1. Mo₂O₁₄Sr₈Zn in Fmm2, no. 42: ML-r2SCAN and HSE06 high-frequency dielectric constant 4.01
2. AgRb₂S₃TeV in Cc, no. 9, neutral Ag monovacancy (v_Ag), Ag-rich growth conditions: ML-r2SCAN+rVV10 formation enthalpy 1.10 eV
3. caesium cyanide in Pmmn, no. 59: ML-r2SCAN meta-GGA effective mass of a hole (m*h) 4.5 m₀
4. BInO₂ in R3̄c, no. 167, (112̄3) facet: an ML model of the study of adsorption in HSE06 (starting from r2SCAN's structures) E_ads of OH (HSE06) 0.69 eV
5. Sb₂Se₂S (2L): ML-r2SCAN+rVV10 (remark: this method failed a lab check) separation energy per unit area 0.297 J m-2
6. TiGa₃ contact to GaN(0001̄): ML-r2SCAN meta-GGA interface energy per unit area 0.67 J m-2
7. MgZn20Ga2Ag6Rh3 in Imma: ML-r2SCAN meta-GGA predicted VBM–CBM gap 0.00 eV
8. ScZn in P4/nmm, no. 129, (001) facet: ML-GGA-PBEsol surface energy per unit area 1.42 J m-2
9. Nb2Al in P42/mnm, Al and Nb on each other's sites, charge: 0: ML-r2SCAN meta-GGA E_f (close antisite pair) 1.38 eV
10. Cd₃I₈Mg in P6₃mc, no. 186, Li at the Cd position (Li_Cd): an ML model of the study of a defect (r2SCAN+rVV10, against HSE06's band edges, with one trapped carrier's self-interaction removed) (remark: further charges may be stable) defect formation energy for a midgap Fermi level, minimized over the allowed atomic chemical potentials 0.13 eV
11. Au₂Mo₂Ni in Immm, no. 71, Auᵢ diffusion, path: the easiest: ML-r2SCAN on a learned potential's paths migration energy 0.37 eV
12. O₂ScSeY in P2₁/m, no. 11, neutral Se monovacancy (V_Se), Se-rich growth conditions: ML-r2SCAN meta-GGA formation enthalpy 4.97 eV
13. Cs₂Nb₂O₇Sr in C2/m, no. 12: ML-r2SCAN meta-GGA predicted VBM–CBM gap 2.30 eV
14. a-Lu₀.₈Ge₀.₂O₀.₉₇N₀.₄₂/GaN: ML-r2SCAN with hybrid band edges (remark: a learned potential made the glass; this method failed a lab check) electron barrier from the semiconductor into the insulator 0.93 eV
15. digallium trisulfide in P2₁, no. 4: ML-r2SCAN+rVV10 E_f -0.80 eV atom⁻¹
16. Co₂Mn₅Pt₅Sb₂ in P2/c, no. 13: ML-r2SCAN meta-GGA E_f -0.42 eV atom⁻¹
17. B₂Ce₃N₄ in Immm, no. 71, (011) facet: ML-r2SCAN meta-GGA work function 2.35 eV
18. Hf₁₇Zr₂ in R3̄m, no. 166: ML-r2SCAN meta-GGA plasma frequency 2.64 eV
19. orthorhombic CdP₂(100) covered by face-centered cubic Pt(110): ML-r2SCAN+rVV10 (remark: this method failed a lab check) work of separation per unit area 2.72 J m-2
20. tellurium(VI) oxide in C2/m, no. 12: ML-r2SCAN+rVV10 E_f -0.92 eV atom⁻¹
21. TiCu₂Al contact to Ge(111): ML-r2SCAN meta-GGA interface energy per unit area 0.76 J m-2
22. elpasolite AlH₆K₂Na: ML-r2SCAN meta-GGA ε∞ (r2SCAN) 3.04
23. Rh₂P contact to InAlAs₂(001): ML-r2SCAN meta-GGA interface energy per unit area 0.97 J m-2
24. F₅SbZn in C2/c, no. 15: ML-r2SCAN meta-GGA E_f -2.45 eV atom⁻¹